## Ca2UHfN4 (P2/m)
ML-r2SCAN results
reflectance (450 nm): 21.8 %

## KBiP2S6 (P21, #4)
ML-r²SCAN shifted to the HSE06 gap+SOC results
efficiency of an ideal solar cell 0.5 μm thick by direct absorption: 10.7 %

## orthorhombic PtZn$_{14}$Mn (#65)
ML-r2SCAN results
spin polarisation at Fermi level: -9 %

## WPt5Zn2 (I4/mmm)
ML-r2SCAN results
mean sound speed: 2.50 km/s

## tetragonal HfPtFeO$_6$ (#102)
ML-r²SCAN+U results
volume: 11.2 Å³ per atom

## monoclinic WMgLaNaO$_6$ (#4)
ML-r²SCAN+U shifted to the HSE06 gap results
refractive index at long wavelengths: 2.05

## orthorhombic Ru$_8$Sn$_7$Co$_8$Zn (#62)
ML-r2SCAN results
largest atomic moment: 1.83 μB

## ZnHfO3F2 (P-1)
ML-r2SCAN results
cohesive energy with spin-orbit coupling: 5.14 eV/atom